## Sr3Ca4Cu6Sn2S14 [P213]
ML-r2SCAN+rVV10 results
remark: without LO-TO splitting
top zone-centre optical mode: 382 cm^-1

## orthorhombic sodium aluminum molybdate (NaAlMo2O8) [Pbcn, no. 60]
ML-r²SCAN results
remark: without LO-TO splitting
top zone-centre optical mode: 1032 cm^-1

## cubic LaCu2Be20 [Fd-3m, no. 227]
ML-r²SCAN results
remark: without LO-TO splitting
top zone-centre optical mode: 748 cm^-1

## cubic potassium phosphide (K3P) [Fm-3m, no. 225]
ML-r2SCAN+rVV10 results
remark: without LO-TO splitting
top zone-centre optical mode: 160 cm^-1

## monoclinic Na2CoInS4 [Pc, no. 7]
ML-r²SCAN results
remark: without LO-TO splitting
top zone-centre optical mode: 346 cm^-1

## Hg2ZrO4 [Pbam]
ML-r²SCAN results
remark: without LO-TO splitting
top zone-centre optical mode: 645 cm^-1

## orthorhombic GeMgTiO4 [Imma, no. 74]
ML-r2SCAN+U results
remark: without LO-TO splitting
top zone-centre optical mode: 683 cm^-1

## trigonal ZnBe5Te6 [P3m1, no. 156]
ML-r²SCAN results
remark: without LO-TO splitting
top zone-centre optical mode: 534 cm^-1

## trigonal Li3ScO3 [P-31m, no. 162]
ML-r²SCAN results
remark: without LO-TO splitting
top zone-centre optical mode: 652 cm^-1

## orthorhombic K2Be3SiAs4 [C222, no. 21]
ML-r2SCAN+rVV10 results
remark: without LO-TO splitting
top zone-centre optical mode: 566 cm^-1

## monoclinic Sr2P7Cl [P21/m, no. 11]
ML-r2SCAN+rVV10 results
remark: without LO-TO splitting
top zone-centre optical mode: 475 cm^-1

## triclinic Hf6Co7Pb16 [P1, no. 1]
ML-r²SCAN results
remark: without LO-TO splitting
top zone-centre optical mode: 230 cm^-1

## cubic Cu4Rh2O [Fd-3m, no. 227]
ML-r²SCAN results
remark: without LO-TO splitting
top zone-centre optical mode: 458 cm^-1

## tetragonal Li2PtH2 [I4/mmm, no. 139]
ML-r²SCAN results
remark: without LO-TO splitting
top zone-centre optical mode: 1996 cm^-1

## hexagonal barium aluminate (BaAl2O4) [P63, no. 173]
ML-r²SCAN results
remark: without LO-TO splitting
top zone-centre optical mode: 937 cm^-1

## carbon nitride imide (C2HN3)
ML-r²SCAN results
remark: without LO-TO splitting
top zone-centre optical mode: 2714 cm^-1

## monoclinic Rh3PtMg4 [P21/m, no. 11]
ML-r²SCAN results
remark: without LO-TO splitting
top zone-centre optical mode: 320 cm^-1

## rhombohedral K3Rb6Mn7F23 [R3, no. 146]
ML-r2SCAN+U results
remark: without LO-TO splitting
top zone-centre optical mode: 460 cm^-1

## monoclinic CuMn2CrO6 [C2/m, no. 12]
ML-HSE06 results
remark: without LO-TO splitting
top zone-centre optical mode: 685 cm^-1

## Li8TiCdGeO9 [P4mm]
ML-r²SCAN results
remark: without LO-TO splitting
top zone-centre optical mode: 792 cm^-1

## triclinic NaSrNb2B3O11 [P-1, no. 2]
ML-r2SCANh results
remark: without LO-TO splitting
top zone-centre optical mode: 1340 cm^-1

## rhombohedral Rh3TmSnSe2 [R-3m, no. 166]
ML-r²SCAN results
remark: without LO-TO splitting
top zone-centre optical mode: 265 cm^-1

## Ca2LaTiAl3Pb2O12 [I4]
ML-r²SCAN results
remark: without LO-TO splitting
top zone-centre optical mode: 816 cm^-1

## ScIrO4 [P21/c]
ML-PBEsol+U results
remark: without LO-TO splitting
top zone-centre optical mode: 731 cm^-1